an ML model of a learned potential predicts that amorphous Si13As14Te73 has a density of 5.10 g/cm³.
an ML model of a learned potential predicts that non-crystalline Si0.1As0.05Sb0.1Se0.18S0.57 has a density of 2.93 g/cm³.